Properties predicted by machine learning (not calculations):

ML-r²SCAN+U+rVV10 run on K₂UI₂Cl₄ (C2/m), 300 K finished: isotopically pure lattice thermal conductivity = 0.46 W/(m K)
ML-r2SCAN run on SmBi₂O₄Cl (P4/mmm), 300 K finished: isotopically pure lattice thermal conductivity = 6.3 W/(m K)
ML-r2SCAN run on BPSe₄ (P4/mmm), 300 K finished: isotopically pure lattice thermal conductivity = 3.7 W/(m K)
ML-r2SCAN run on BaSr3O4 (Pm-3m) finished: mean lattice thermal conductivity with one isotope of each element at 300 K by the Boltzmann equation in r2SCAN = 4.2 W/(m K)